# Output of a DFT surrogate for known or invented materials

Q: What does ML-r²SCAN+rVV10 with HSE06 band edges give for La2Zr2O7 (110) [Fd-3m] on Ca3PN (110) [Pm-3m]?
A: The Ev(film) - Ev(substrate) is -4.01 eV.